compound & theory & remark & predicted band gap (tail states included) [eV] \\
\hline
a-Ga2O3–SrO (42.9 mol% Ga2O3, 57.1 mol% SrO) & ML-r2SCAN & a learned potential made the glass & 3.36 \\